MgB2Se6 in bilayer form
functional: ML-r2SCAN+rVV10
remark: this method failed a lab check
separation work: 0.264 J/m2

InAs1−xPx (x = 0.6875)–GaAs1−xSbx (x = 0.3125) heterointerface, pseudomorphic on InP(110)
functional: ML-HSE06 + SOC
remark: this method failed a lab check
hole barrier from InAs0.3125P0.6875 into GaAs0.6875Sb0.3125: -0.55 eV

Rh(111) on TeO2(100) (paratellurite structure)
functional: ML-r2SCAN+rVV10 with HSE06 band edges
Φ_Bn: 2.10 eV

La4Fe2O9 (P21/c)
functional: ML-HSE06 hybrid DFT
remark: without LO-TO splitting
highest Γ-point phonon frequency: 739 cm-1

Mn2Ca5Sr5Br12Cl12 (P21/c, monoclinic)
functional: ML-r2SCAN+U+rVV10
E_form: -2.42 eV atom⁻¹

FeAgO3(11-22) slab (P63/mmc, hexagonal)
functional: ML-r2SCAN+rVV10
γ_surf: 1.14 J/m2

amorphous Ge25Ta9Ga4S42Sb20
functional: ML-r2SCAN+D3
remark: a learned potential made the glass
formation energy E_f: -0.30 eV atom⁻¹

R3m BaTiO3 (11-20)/Pmn21 AgCd2GaS4 (100)
functional: ML-r2SCAN+rVV10
remark: this method failed a lab check
interface separation energy: 0.92 J/m2